Formula; Functional; Remark; Separation work [J m⁻²]
olivine-structured BeAl2O4(101)/Mo(110) interface; ML-r2SCAN+rVV10; this method failed a lab check; 1.8
Mo(110) on YPO4(100) (zircon structure); ML-r2SCAN+rVV10; this method failed a lab check; 1.0
ThH2-structured Pt2Si(101)/Nb(110) interface; ML-r2SCAN+rVV10; this method failed a lab check; 3.9
zircon-structured YVO4(110)/Pt3Sn(111) interface; ML-r2SCAN+rVV10; this method failed a lab check; 0.7
α-MoB-structured MoB(112)/Al3Sc(111) interface; ML-r2SCAN+rVV10; this method failed a lab check; 3.2
Sn(100) on CaMoO4(001) (scheelite structure); ML-r2SCAN+rVV10; this method failed a lab check; 0.3
rock salt-structured HfN(110)/TiAl(101) interface; ML-r2SCAN+rVV10; this method failed a lab check; 3.5
V-terminated cubic perovskite-structured SrVO3(001)/Ir(001) interface; ML-r2SCAN+rVV10; this method failed a lab check; 2.3
B-terminated aluminium diboride-structured VB2(0001)/Pt(001) interface; ML-r2SCAN+rVV10; this method failed a lab check; 4.4
anti-anatase-structured Mo2N(100)/Pb(111) interface; ML-r2SCAN+rVV10; this method failed a lab check; 1.8
fluorite-structured SrF2(111)/Co(0001) interface; ML-r2SCAN+rVV10; this method failed a lab check; 0.5
berlinite-structured GaPO4(01−12)/Pt3Sn(111) interface; ML-r2SCAN+rVV10; this method failed a lab check; 0.8